At the ML-r2SCAN+rVV10 level, Nb2VS9 (P21/m, no. 11) shows a K0 of 41.0 GPa. According to ML-r2SCAN+U, Mg4SiGe3Te3O9 (R-3, no. 148) has a K0 of 55 GPa. According to ML-r2SCAN+U, Si3Ni20As3O34 (Fmm2, no. 42) has a K0 of 188 GPa. At the ML-r²SCAN level, LiSmS2 (I41/amd, no. 141) shows a K0 of 54 GPa. At the ML-r²SCAN level, Ca2Ag9Sn6Pt6Au4 (R3) shows a K0 of 110 GPa. According to ML-r²SCAN, GaAl3B2SbAs3 (R3m) has a K0 of 88 GPa. According to ML-r²SCAN, Mo8Pd (I4/mmm) has a K0 of 261 GPa. According to ML-r²SCAN, Zr2TaTl (P4/mmm) has a K0 of 114 GPa. At the ML-r²SCAN level, ZnAgPdAu (P4/mmm, no. 123) shows a K0 of 140 GPa. At the ML-r²SCAN level, ZrAgPS (P3m1, no. 156) shows a K0 of 92 GPa. At the ML-r2SCAN+U level, La8Ga2Ti2O19 (P-1, no. 2) shows a K0 of 134 GPa. According to ML-r²SCAN, Ca2Ru2C3 (P21/c, no. 14) has a K0 of 117 GPa.